Estimates, from a fitted model

We study NiCN, whose ML-estimated static dielectric constant is 9.7.